# Output of a DFT surrogate for possibly hypothetical materials (not calculations)

Task: estimate the ML-r²SCAN+U result for Ti6CF12 (P1).
Answer: hole effective mass mh* 15.7 m₀

Q: What does ML-DFT (r2SCAN) give for YPd3Co4 (Pm-3n)?
A: The plasma energy ħω_p is 3.71 eV.

Q: What does ML-DFT (r2SCAN) give for Sr3In5 (Cmcm)?
A: The average linear thermal expansivity at T = 300 K is 17.9 ppm/°C.

Task: estimate the ML-RPBE result for a (013) slab of Sc2CoNiAl (Imm2).
Answer: E_ads(C) from RPBE 1.47 eV

Task: estimate the ML-DFT (r2SCAN) result for Ta5Nb4Re (P4/mmm).
Answer: estimated bandgap energy 0.00 eV

Q: What does ML-r²SCAN with hybrid band edges give for the 4H-SiC–a-Zr0.7Mg0.3O1.7 interface (remark: a learned potential made the glass; this method failed a lab check)?
A: The conduction band discontinuity (barrier for electrons) is 0.46 eV.

Task: estimate the ML-DFT (r2SCAN) result for PbBi2O4 (Pc).
Answer: estimated bandgap energy 2.08 eV

Task: estimate the ML-r²SCAN+rVV10 with HSE06 band edges result for sodium fluoride (001) with a molybdenum(110) overlayer.
Answer: electron injection barrier 3.29 eV

Q: What does ML-r²SCAN+rVV10 give for a rhombohedral bismuth selenide (0001)/monoclinic magnesium metagermanate (11-1) junction (remark: this method failed a lab check)?
A: The work of separation W_sep is 0.33 J/m^2.

Q: What does ML-r²SCAN+rVV10 give for B2Re2N3 (P-6m2)?
A: The estimated bandgap energy is 0.00 eV.

Task: estimate the ML-r²SCAN+rVV10 result for a tetragonal Ba2Nb5O9(001)/rhombohedral barium hexafluorostannate (01-12) junction (remark: this method failed a lab check).
Answer: work of separation W_sep 1.42 J/m^2

Task: estimate the ML-r²SCAN+rVV10 result for Au(111) on SnO(001) (litharge structure) (remark: this method failed a lab check).
Answer: work of separation W_sep 1.11 J/m^2